Rough figures, taken from calculations and perturbed at random

formula, space group, system, theory, migration barrier (in all three dimensions) [eV]
HfSiO4, I41/amd, "N migration by the interstitial mechanism, zircon-type, charge +3", approximate HSE06 hybrid DFT, 2.5